Rough figures, taken from calculations and perturbed at random

{"formula": "beta-Ga2O3", "sg": "C2/m", "case": "nitrogen–iron defect pair (N_O–Fe_Ga)", "xc": "approximate hybrid DFT (HSE06)", "remark": "the host may rearrange around Fe_Ga–N_O(+5); Fe_Ga–N_O(+5) may not be converged", "E_bind (Fe_Ga^• + N_O^•••• ⇌ (Fe_Ga-N_O)^•••••, > 0 is attractive) [eV]": -0.23}
{"formula": "monoclinic ZrO2", "sg": "P21/c", "case": "Hf on Zr's site next to Hf on Zr's site", "xc": "approximate hybrid DFT (HSE06)", "E_bind (neutral defects, > 0 is attractive) [eV]": 0.16}
{"formula": "diamond cubic Si", "sg": "Fd-3m", "case": "B on Si's site next to a vacancy of Si", "xc": "approximate hybrid DFT (HSE06)", "E_c − ε(1-/0) [eV]": 0.56}
{"formula": "baddeleyite-type HfO2", "case": "nitrogen–barium defect pair (N_O–Ba_Hf)", "xc": "approximate hybrid DFT (HSE06)", "ε(3-/1-) − E_v [eV]": 2.12}
{"formula": "alpha-quartz SiO2", "case": "vacancy–phosphorus defect pair (Vac_Si–P_Si)", "xc": "approximate hybrid DFT (HSE06)", "E_bind (P_Si^• + Vac_Si′ ⇌ (P_Si-Vac_Si)^×, > 0 is attractive) [eV]": 2.92}
{"formula": "wurtzite GaN", "sg": "P63mc", "case": "Li on Ga's site next to Mg on Ga's site", "xc": "approximate hybrid DFT (HSE06)", "E_bind (n-type limit, E_F = E_c, > 0 is attractive) [eV]": -0.65}
{"formula": "ZnS", "sg": "F-43m", "case": "W migration by the interstitial mechanism, zinc-blende, charge 0", "xc": "approximate hybrid DFT (HSE06)", "remark": "The program warned of excitonic_instability at the lowest form or on the highest hop, so an electronic state may not be the lowest; At the highest saddle the closed shell isn't the lowest electronic state; If the spin changes on the way, to 4 unpaired electrons, the barrier in r2SCAN could be as low as 0.61 eV; If the spin changes on the way, to 4 unpaired electrons, the barrier in HSE06 could be as low as 0.64 eV; If the spin changes on the way, to 2 unpaired electrons, the barrier in r2SCAN in the smaller cell could be as low as 0.98 eV", "energy barrier for three-dimensional migration [eV]": 1.53}
{"formula": "romarchite (SnO)", "case": "nitrogen–gallium defect pair (N_O–Ga_Sn)", "xc": "approximate hybrid DFT (HSE06)", "E_bind (Ga_Sn^• + N_O′ ⇌ (Ga_Sn-N_O)^×, > 0 is attractive) [eV]": 0.3}
{"formula": "c-BN", "case": "vacancy–sulfur defect pair (Vac_N–S_N)", "xc": "approximate hybrid DFT (HSE06)", "remark": "S_N–v_N(0) can rearrange into a lower defect; S_N–v_N can rearrange into a lower defect", "ε(0/1+) − E_v [eV]": 3.33}
{"formula": "alpha-Al2O3", "sg": "R-3c", "case": "C on Al's site next to Ge on Al's site", "xc": "approximate hybrid DFT (HSE06)", "E_c − ε(0/1+) [eV]": 3.41}
{"formula": "4H-SiC", "case": "germanium–gallium defect pair (Ge_Si–Ga_Si)", "xc": "approximate hybrid DFT (HSE06)", "E_bind (n-type limit, E_F = E_c, > 0 is attractive) [eV]": 0.06}
{"formula": "MgO", "sg": "Fm-3m", "case": "Al on Mg's site next to interstitial H", "xc": "approximate hybrid DFT (HSE06)", "ε(0/2+) − E_v [eV]": 4.8}
{"formula": "zinc-blende CdTe", "case": "hydrogen–arsenic defect pair (H_i–As_Te)", "xc": "approximate hybrid DFT (HSE06)", "E_bind (As_Te′ + H_i^• ⇌ (As_Te-H_i)^×, > 0 is attractive) [eV]": 1.39}
{"formula": "tetragonal TiO2", "sg": "P42/mnm", "case": "Br_i migration, rutile, -1 charge state", "xc": "approximate DFT (r2SCAN)", "remark": "In r2SCAN another form that isn't compact lies up to 0.2 eV below the one that the barrier counts from; The lowest form's or the saddle's largest moves, in the smaller cell and then in HSE06, add up to over 0.8 Å, so HSE06's value is less sure", "energy barrier for three-dimensional migration [eV]": 0.91}
{"formula": "bixbyite Y2O3", "case": "germanium–calcium defect pair (Ge_Y–Ca_Y)", "xc": "approximate hybrid DFT (HSE06)", "remark": "some electrons of Ca_Y–Ge_Y(-3) may be the host's own", "ε(3-/2-) − E_v [eV]": 5.55}
{"formula": "zinc-blende InP", "case": "zinc–phosphorus defect pair (Zn_In–P_In)", "xc": "approximate hybrid DFT (HSE06)", "E_bind (P_In^× + Zn_In′ ⇌ (P_In-Zn_In)′, > 0 is attractive) [eV]": -0.07}